A fitted model's guesses for real and hypothetical materials:

Compound; Symmetry; Method; Remark; Result
LaGaO3/NaSbO3 on PbZr0.5Ge0.5O3(001); -; an ML model of a dielectric-dependent hybrid + SOC; this method failed a lab check; CBO (second layer − the first layer) -3.2 eV
GaN(10−10)/Cd(0001) interface; -; ML-r2SCAN+rVV10; this method failed a lab check; work of separation (WoS) 1.1 J/m²
monoclinic MoTi3B4; Pm; ML-r²SCAN; -; incompressibility 244 GPa
orthorhombic RhNiIn2P2; Ibam; ML-HSE06; -; predicted bandgap 0.0 eV